A fitted model's guesses for real and hypothetical materials.

Within ML-r²SCAN+rVV10, F-43m LuNiSb(110) on F-43m InP(110) (remark: this method failed a lab check) is found to have an interface separation energy of 1.74 J m⁻².
Cd1 Mn1 O6 Se2 (space group R3) was studied in ML-r²SCAN+U (remark: without LO-TO splitting), where its maximum zone-center phonon frequency (no LO-TO splitting) equals 792 cm⁻¹.
a Cd1 Cs1 P1(331) slab (space group F-43m) was studied in ML-r²SCAN+rVV10, where its surface energy per unit area equals 0.35 J m⁻².
the InAlAs (In fraction 0.4375)/Hg0.375Zn0.3125Mg0.3125S0.875Te0.125 heterojunction grown on In0.25Ga0.75As(110) was studied in ML-HSE06 + spin-orbit coupling (remark: this method failed a lab check), where its conduction band step from In0.4375Al0.5625As to Hg0.375Zn0.3125Mg0.3125S0.875Te0.125 equals -0.71 eV.
Within ML-r²SCAN, F1 Nb1 O9 P2 Pb2 (space group P21) (remark: without LO-TO splitting) is found to have a maximum zone-center phonon frequency (no LO-TO splitting) of 1162 cm⁻¹.
Within ML-r²SCAN, C17H12I2N2O2 (space group C2) is found to have an ε_inf of 3.24.
Within ML-r²SCAN+rVV10 with HSE06 band edges, a S vacancy defect in Ge1 Lu1 S3 Tl1 (space group R-3m) (defect formation energy minimized over growth conditions) (remark: further charges may be stable) is found to have a defect formation energy at mid-gap of 2.19 eV.
Within ML-r²SCAN, Al8 Ca3 Sc1 (space group R3m) is found to have a plasma frequency ω_p of 4.69 eV.
P2 Ru4 Sc1 (space group P42/mnm) was studied in ML-r²SCAN, where its formation energy equals -0.72 eV per atom.
Within ML-r²SCAN+U and HSE06, Cs2Ni(SeO4)2·2H2O (space group P-1) is found to have an ε_inf of 2.57.
Within ML-r²SCAN, InSi2Ge3Ru2Rh3 (space group R-3m) is found to have a formation energy of -0.43 eV per atom.
Within ML-HSE06 + spin-orbit coupling, the In0.375Al0.625As0.5625P0.4375/Al0.375Ga0.625As0.0625Sb0.9375 heterojunction grown on GaSb(001) (remark: this method failed a lab check) is found to have a conduction band step from In0.375Al0.625As0.5625P0.4375 to Al0.375Ga0.625As0.0625Sb0.9375 of 0.42 eV.